README: all listed values are machine-learned estimates of what the stated method would give and should not be cited as calculations or measurements. Some random noise has been added.

Modelling substitutional Sb on the In site next to substitutional Si on the In site (Sb_In–Si_In) in bixbyite In2O3 (#206) with ML-HSE06, one finds that the binding energy for neutral pair from neutral constituents (positive means attraction) is -0.7 eV.
In the ML-HSE06 description of F on O's site next to Ga on Zr's site in monoclinic ZrO2 (P21/c), the association energy for neutral defects (energy released on pairing) is 4.8 eV.
For reference, the ML-HSE06 complex binding energy (neutral pair from neutral constituents, isolated defects minus complex) for a rhenium–carbon defect pair (Re_B–C_B) in cubic boron arsenide (F-43m) is 0.16 eV.
Method: ML-HSE06; property: binding energy of the complex (neutral defects, energy released on pairing); structure: carbon substituting for oxygen adjacent to interstitial titanium in rutile germanium dioxide (#136); value: about 4.3 eV.
If ML-HSE06 is used for As on Ga's site next to interstitial Zn in zinc-blende GaSb (F-43m), the resulting binding energy (positive if they attract) (between neutral defects) is 1.0 eV.
Here the binding energy (positive if they attract) (between neutral defects) for the La-Na pair (La(Ga)–Na(Ga)) in CuAu-I ordered GaInAs2 (compositionally ordered alloy) is given by ML-HSE06 as 1.0 eV.
